Crystal & Space group & Theory & Worst-axis ρ0λ [×10⁻¹⁶ Ω m²] \\
\hline
MgZr2Al2 & Cmmm & ML-DFT (r2SCAN) & 37 \\
Yb2CuPt4 & C2/m & ML-DFT (r2SCAN) & 32 \\
Sn4MoIn3 & P4/mmm & ML-DFT (r2SCAN) & 25 \\
Zr4Pt3Pd & Pm & ML-DFT (r2SCAN) & 23 \\
La2IrSc2 & C2/m & ML-DFT (r2SCAN) & 31 \\
HfTi2Se & Cmcm & ML-DFT (r2SCAN) & 29 \\
LaAu2Cu4Al & R-3m & ML-DFT (r2SCAN) & 25 \\
VPdCo6 & Pmm2 & ML-DFT (r2SCAN) & 16 \\